# Estimates from a network trained on simulations for real and hypothetical materials (not calculations)

crystal & space group & case & functional & remark & result \\
\hline
LaVO4 & Cmcm & - & ML-r2SCAN & - & shear modulus of elasticity 26.3 GPa \\
amorphous Ge7Si36S57 & - & - & ML-r2SCAN+D3 & a learned potential made the glass & formation energy per atom -0.46 eV per atom \\
RaYCuSe3 & Cmcm & at a temperature of 300 K & ML-r2SCAN+rVV10 & - & lattice thermal conductivity without isotope scattering 2.10 W/m-K \\
Ho5In3 & I4/mcm & neutral V(In) center, In-rich & ML-r2SCAN & - & E_f 2.35 eV \\
Ag4V2O7 & C2/c & - & ML-r2SCAN & - & incompressibility 64 GPa \\
La4C2Cl5 & Immm & - & ML-r2SCAN & - & predicted E_gap 0.00 eV \\
Tl2Mg2PdBr8 & C2/m & - & ML-r2SCAN+rVV10 & - & electron band mass 2.49 m0 \\
Sc6TaPd2AuS4 & Cmcm & - & ML-r2SCAN & without LO-TO splitting & highest optical phonon frequency at Γ 344 1/cm \\
C17H11FN4O3S2 & P-1 & - & ML-HSE06 & - & predicted E_gap 2.84 eV \\
NiAl(110) [Pm-3m] deposited on YF3(010) [Pnma], fit 2 & - & - & ML-r2SCAN+rVV10 with HSE06 band edges & this method failed a lab check & Ec − EF at the interface 3.49 eV \\
CsIn3O5 & Pnma & (210) surface & an ML model of the study of adsorption in HSE06 (starting from r2SCAN+rVV10's structures) & - & E_ads(H) from HSE06 -0.58 eV \\
crystalline Hf3TaN4 deposited on a-HfSiO4 & - & - & ML-r2SCAN & a learned potential made the glass & ideal work of separation with unrelaxed surfaces 0.74 J/m2 \\
FrCuIBr6 & P1 & - & ML-HSE06 & - & predicted E_gap 1.69 eV \\
Hg3V2O6 & P21/c & (001) surface & ML-r2SCAN+U & - & VBM depth below vacuum 6.67 eV \\
Ni3SnN & Pm-3m & neutral V(N) center, N-rich & ML-r2SCAN & - & E_f -0.27 eV \\
LaMg3RuPt5 & Pnma & - & ML-r2SCAN & - & resistivity ρ at 300 K 34.9 μΩ·cm \\
SrTh2Se5 & P21/c & - & ML-HSE06 & - & predicted E_gap 2.07 eV \\
Sc(IO3)3 & P21/c & - & ML-r2SCAN & - & predicted E_gap 4.01 eV \\
YZr4N5 & R-3m & Zr and Y on each other's sites, charge: 0 & ML-r2SCAN & - & total energy change on exchanging the positions of two nearby atoms -0.17 eV \\
HfNi2Ga–N-terminated diamond(110) interface & - & - & ML-r2SCAN with HSE06 band edges & this method failed a lab check & Ec − EF at the interface 2.48 eV \\
AcNb8OsO13 & P3m1 & (10-10) surface & ML-r2SCAN & - & vacuum work function 3.81 eV \\
Na3BP2 & P21/c & Se on P's site & ML-HSE06 & further charges may be stable & (+1/0) donor level above the valence band 1.73 eV \\
IrIn2Ba6 & C2/m & - & ML-r2SCAN & - & incompressibility 14.6 GPa \\
PbPoO3 & P21/c & (100) surface & ML-r2SCAN & - & VBM depth below vacuum 5.19 eV \\